Estimated by a model fitted to DFT

ML-estimated HSE06 hybrid DFT predicts that a pair made of a native O interstitial and a S substitutional on O in monoclinic gallium oxide has a binding energy (positive if they attract) (S_O(+4) + O_i(0) → S_O–O_i(+4)) of 2.26 eV.
ML-predicted HSE06 hybrid DFT predicts that a pair made of an I substitutional on O and an Al substitutional on Zr in monoclinic zirconia (P2₁/c) has a binding energy (positive if they attract) (Al_Zr(-1) + I_O(-1) → Al_Zr–I_O(-2)) of 1.31 eV.
ML-estimated HSE06 hybrid DFT predicts that a pair made of a Si substitutional on In and a C substitutional on In in cubic indium oxide has a binding energy (positive if they attract) (C_In(+1) + Si_In(+1) → C_In–Si_In(+2)) of 0.82 eV.
surrogate HSE06 hybrid DFT gives a pair made of a Mo substitutional on Ge and a C substitutional on O in α-quartz germanium dioxide a binding energy (positive if they attract) (between neutral defects) of 1.76 eV.
ML-estimated HSE06 hybrid DFT gives Li on Al's site next to Na on Al's site in alpha-Al2O3 (R-3c) a binding energy (positive if they attract) (Li_Al(0) + Na_Al(0) → Li_Al–Na_Al(0)) of 1.8 eV.
surrogate HSE06 hybrid DFT gives Ag on C's site next to P on C's site in 4H-SiC (P63mc) a binding energy (positive if they attract) (Ag_C(+1) + P_C(+1) → Ag_C–P_C(+2)) of -0.17 eV.
ML-HSE06 hybrid DFT predicts that a pair made of a substitutional Si atom and a substitutional Au atom in Ge (germanium) has a binding energy (positive if they attract) (Au_Ge(0) + Si_Ge(0) → Au_Ge–Si_Ge(0)) of -0.03 eV.
ML-HSE06 hybrid DFT gives P on Zr's site next to Ti on Hf's site in HfZrO4 (Pc) (an ordered alloy) a binding energy (positive if they attract) (P_Zr(-3) + Ti_Hf(-1) → P_Zr–Ti_Hf(-4)) of -0.02 eV.
ML-estimated HSE06 hybrid DFT gives a pair made of the vanadium interstitial and an Y substitutional on La in hexagonal lanthanum oxide a binding energy (positive if they attract) (Y_La(0) + vanadium_i(-1) → Y_La–vanadium_i(-1)) of 0.33 eV.
ML-estimated HSE06 hybrid DFT gives a pair made of the H interstitial and a Li substitutional on W in tungstenite (tungsten disulfide) (P6₃/mmc) a binding energy (positive if they attract) (Li_W(-2) + H_i(+1) → Li_W–H_i(-1)) of 2.01 eV.
estimated HSE06 hybrid DFT gives a pair made of a B substitutional on Ga and an As substitutional on Ga in GaN (gallium nitride) a binding energy (positive if they attract) (Fermi level at the conduction band's bottom) of 0.49 eV.
ML-HSE06 hybrid DFT predicts that a pair made of a missing O atom and a Na substitutional on Zn in InGaZnO₄ (IGZO) (P2/m) (an ordered alloy) has a binding energy (positive if they attract) (Na_Zn(-1) + v_O(+2) → Na_Zn–v_O(+1)) of 0.87 eV.